Estimates, from a fitted model

# ML-estimated hardness H [GPa]; ML-estimated thermal conductivity λ [W/(m K)]; ML-estimated bulk modulus [gigapascals]
Ca2Cr3PN6 = 14.8 6.8 166
TbCuSbS3 = 2.41 0.88 54
WMoCuNbO = 8.0 18.9 235
K1.5In1.5Sb2Au3 = 1.96 8.6 37.5
Pd3S2 = 2.43 13.3 121
EuLaTlS3 = 1.67 1.07 43.3
Ti2Al0.61Sn0.39C = 4.74 31.2 147
CuAl3Sb2Te2 = 3.19 5.7 53